Machine-learning estimates, not calculations

Crystal, Case, Method, Pairing energy (positive if bound) for neutral pair from neutral constituents [eV]
diamond-cubic germanium, Cl interstitial next to H at a substitutional site, ML-estimated HSE06, 2.05